Machine-learning estimates, not calculations

beta-Si3N4 (space group P63/m), Lu on Si's site next to S on N's site; ML-HSE06 (remark: shallow levels aren't counted); transition level above valence band (0/-2): 5.02 eV